Rough figures, taken from calculations and perturbed at random

We ran approximate HSE on diffusion of Sc-site Al via Sc vacancies in bixbyite Sc2O3 (charge state -3) and found that its migration barrier (in all three dimensions) is 2.05 eV.
When a defect pair of an O vacancy and a Na substitutional on Zn (VO–NaZn) in zincite (ZnO) is calculated with approximate HSE, the transition level below conduction band (+1/-1) is 0.22 eV.